Calculated results with some random noise added

Within approximate HSE06, the first-neighbour pair formed by Y substituting for Al and the Hf-on-Al substitution in α-Al2O3 is found to have a position of the 0/-1 level above the VBM of 7.39 eV.